# Predictions of a model fitted to DFT for known or invented materials (not simulated directly)

With ML-r2SCAN+U, we obtain for Ti2As2O7 (#12) a universal elastic anisotropy (AU) of 1.81. Calculations on TiSr5Rh6 (#71) with ML-r²SCAN yield a mean imaginary dielectric constant ε₂ due to interband transitions at wavelengths of 800 to 2500 nm of 29.2. With ML-r²SCAN, we obtain for Y3Ir3Ag (#63) a ρ_calc of 10.8 g/cm3. Calculations on magnesium indium selenide (#121) with ML-r2SCAN+rVV10 yield an elastic stiffness constant C44 of 24.3 GPa. With ML-DD-RSH-CAM, we obtain for N replacing S in AgCd2TiS4 (#121) (remark: further charges may be stable) a (0/−) charge transition level below the CBM of 1.41 eV. With ML-r²SCAN, we obtain for Cr3ScS8 (#166) a log-log slope of magnetic moment versus volume of 0.53. With ML-r²SCAN, we obtain for Ta2NbVCo16Sb2 (#160) a mean atomic volume of 12.5 Å³ per atom. Calculations on DyNi2Ho2 (#129) with ML-r²SCAN yield an elastic stiffness constant C11 of 103 GPa.